Machine-learning estimates, not calculations

| Compound | Symmetry | System | Theory | Remark | ε(+1/−1) − E<sub>v</sub> [eV] |
|---|---|---|---|---|---|
| theta-Al2O3 | C2/m | F on O's site next to P on Al's site | estimated HSE | shallow levels aren't counted | 5.1 |